Formula & Symmetry & Functional & n-type DOS effective mass [m_0] \\
\hline
CdBaSr₂Br₈ & I4/m, no. 87 & ML-r2SCAN+U+rVV10 & 0.40 \\